Rough figures, taken from calculations and perturbed at random.

Approximate r2SCAN puts the per-defect segregation energy for the C-doped W Σ5(100) twist GB (interstitial site 2) at about -3.98 eV.
Modelling a Σ13(320) GB in Mo with S substituting for Mo at the compressed site (2× supercell) with approximate r2SCAN, one finds that the per-defect segregation energy is about -1.58 eV.
At the approximate r2SCAN (Ansatz, on a learned potential's structure, mesh ang: 45) level, the per-defect segregation energy for the Ru (10-13) GB containing a vacancy at its loose site is about 0.24 eV.
The per-defect segregation energy that approximate r2SCAN assigns to a Σ11(113) grain boundary in Ir with H in hole 2 and Si for its roomy atom is -0.5 eV.
The per-defect segregation energy for the S-decorated Ru (11-21) grain boundary (interstitial sites 1 and 2 + loose substitutional site), according to approximate r2SCAN (VASP, on a learned potential's structure, cutoff ev: 450, mesh ang: 32, semicore: True), is -1.8 eV.
In the case of a Σ3(112) grain boundary in Cu with C at interstitial site 1, the per-defect segregation energy from approximate r2SCAN is -0.1 eV.
Note that the approximate r2SCAN (VASP, on a learned potential's structure, coarse mesh) per-defect segregation energy for a Σ17(223) grain boundary in Cu with S for its roomy atom is about -0.6 eV.
